Task: estimate the ML-r2SCAN on a learned potential's paths result for magnesium hopping between interstitial positions in As2GeMg in No. 33 (ion charge: 2, path: the easiest).
Answer: migration barrier 0.4 eV

Q: What does ML-r2SCAN on a learned potential's paths give for boron vacancy hopping in B4CrZr in No. 55 (path: the easiest)?
A: The migration barrier is 1.2 eV.

Q: What does ML-r2SCAN on a learned potential's paths give for oxygen vacancy hopping in Gd2O4Sr in No. 38 (ion charge: -2, path: the easiest)?
A: The migration barrier is 0.5 eV.

Q: What does ML-r2SCAN+rVV10 on a learned potential's paths give for sulfur vacancy hopping in BaS in No. 225 (ion charge: -2, path: the easiest)?
A: The migration barrier is 1.5 eV.

Q: What does ML-r2SCAN on a learned potential's paths give for tin vacancy hopping in MgSn2Y3 in No. 59 (path: the easiest)?
A: The migration barrier is 1.6 eV.

Q: What does ML-r2SCAN+U on a learned potential's paths give for lutetium vacancy hopping in Cu3GaLu2O6 in No. 65 (ion charge: 2, path: the easiest)?
A: The migration barrier is 2.0 eV.

Task: estimate the ML-HSE06 on a learned potential's paths result for tellurium vacancy hopping in BiLuTe3 in No. 65 (ion charge: -2, path: the easiest).
Answer: migration barrier 1.2 eV

Q: What does ML-r2SCAN on a learned potential's paths give for zinc vacancy hopping in NiSr2Zn3 in No. 25 (path: the easiest)?
A: The migration barrier is 0.7 eV.

Task: estimate the ML-r2SCAN on a learned potential's paths result for manganese hopping between interstitial positions in In2MnPd5 in No. 69 (path: the easiest).
Answer: migration barrier 0.9 eV

Task: estimate the ML-r2SCAN on a learned potential's paths result for oxygen vacancy hopping in InOSc2 in No. 63 (path: the easiest).
Answer: migration barrier 2.4 eV

Q: What does ML-r2SCAN on a learned potential's paths give for tellurium vacancy hopping in ordered In8Te0.875Se0.125 in No. 5 (path: the easiest)?
A: The migration barrier is 1.6 eV.

Task: estimate the ML-r2SCAN on a learned potential's paths result for iridium hopping between interstitial positions in IrPrZr in No. 129 (path: the easiest).
Answer: migration barrier 0.9 eV

Task: estimate the ML-HSE06 on a learned potential's paths result for oxygen vacancy hopping in AlBiO6Sr2 in No. 14 (ion charge: -2, path: the easiest).
Answer: migration barrier 0.8 eV

Task: estimate the ML-HSE06 on a learned potential's paths result for Bi migration by the interstitial mechanism in K2AgBi in Cmcm (charge: 2, path: the easiest).
Answer: migration barrier 0.4 eV

Q: What does ML-r2SCAN on a learned potential's paths give for oxygen vacancy hopping in Ga2Nd2O7Sr in No. 136 (ion charge: -2, path: the easiest)?
A: The migration barrier is 0.5 eV.

Task: estimate the ML-HSE06 on a learned potential's paths result for copper hopping between interstitial positions in Cu2Se3SiTeZn in No. 8 (ion charge: 1, path: the easiest).
Answer: migration barrier 0.2 eV

Task: estimate the ML-HSE06 on a learned potential's paths result for Mg migration by the vacancy mechanism in MgTaNbO6 in P-31m (charge: 2, path: the easiest).
Answer: migration barrier 2.0 eV

Q: What does ML-r2SCAN on a learned potential's paths give for scandium vacancy hopping in IrPd2Sc3Sn3 in No. 189 (path: the easiest)?
A: The migration barrier is 2.0 eV.

Task: estimate the ML-r2SCAN+rVV10 on a learned potential's paths result for tellurium hopping between interstitial positions in Te3Y2 in No. 12 (path: the easiest).
Answer: migration barrier 0.5 eV

Q: What does ML-r2SCAN on a learned potential's paths give for Ba migration by the vacancy mechanism in BaGeSi3O9 in P-6c2 (charge: 2, path: the easiest)?
A: The migration barrier is 1.7 eV.

Q: What does ML-r2SCAN on a learned potential's paths give for gold vacancy hopping in Au6S9SiTe3 in No. 180 (ion charge: 3, path: the easiest)?
A: The migration barrier is 0.8 eV.

Task: estimate the ML-HSE06 on a learned potential's paths result for holmium hopping between interstitial positions in CuHo3S7Sn in No. 173 (ion charge: 1, path: the easiest).
Answer: migration barrier 1.5 eV

Task: estimate the ML-r2SCAN on a learned potential's paths result for rhodium vacancy hopping in LaRhSb2 in No. 129 (path: the easiest).
Answer: migration barrier 1.5 eV

Task: estimate the ML-r2SCAN on a learned potential's paths result for oxygen hopping between interstitial positions in BiEr3O4S2 in No. 206 (ion charge: -2, path: the easiest).
Answer: migration barrier 0.9 eV

Q: What does ML-HSE06 on a learned potential's paths give for copper vacancy hopping in Cu3O8P2 in No. 2 (ion charge: 2, path: the easiest)?
A: The migration barrier is 1.1 eV.

Task: estimate the ML-HSE06 on a learned potential's paths result for Ba migration by the interstitial mechanism in BaZr4O9 in P321 (charge: 2, path: the easiest).
Answer: migration barrier 1.6 eV

Task: estimate the ML-r2SCAN on a learned potential's paths result for oxygen vacancy hopping in Al2Ba3O6 in No. 139 (ion charge: -2, path: the easiest).
Answer: migration barrier 0.8 eV

Task: estimate the ML-r2SCAN on a learned potential's paths result for gallium vacancy hopping in Al3Fe4Ga21Sr14 in No. 164 (path: the easiest).
Answer: migration barrier 1.1 eV

Task: estimate the ML-r2SCAN on a learned potential's paths result for Ru migration by the vacancy mechanism in Cs2Ge2RuPb in P213 (path: the easiest).
Answer: migration barrier 1.6 eV

Task: estimate the ML-r2SCAN on a learned potential's paths result for oxygen vacancy hopping in Ca2O4Ti in No. 91 (ion charge: -2, path: the easiest).
Answer: migration barrier 0.6 eV

Q: What does ML-r2SCAN on a learned potential's paths give for Zr migration by the vacancy mechanism in La2Zr7Sc2Co9Cu4 in R-3m (path: the easiest)?
A: The migration barrier is 1.2 eV.

Task: estimate the ML-r2SCAN+U on a learned potential's paths result for strontium vacancy hopping in B6CrO18RuSr6 in No. 148 (ion charge: 2, path: the easiest).
Answer: migration barrier 1.8 eV